Estimates, from a fitted model

# ML-estimated Vickers hardness [GPa]; ML-estimated Debye characteristic temperature [K]; ML-estimated modulus of compression [gigapascals]; ML-estimated highest zone-centre phonon frequency [cm⁻¹]
KTe5Se8: 1.0, 156, 21.5, 230
V3Cu4Sb4: 4.1, 274, 94, 268
CoK2Br4: 0.58, 151, 14.3, 228
Na1.88K0.12Se: 0.76, 267, 25.9, 194
Os2MnSi4: 12, 464, 223, 475
RbLaZnS3: 2.0, 220, 28.7, 336
BaZr0.94H0.06O3: 9, 529, 154, 670
Cu0.55In0.049Al0.001Sn0.4 (P63/mmc, hexagonal): 4.2, 268, 84, 228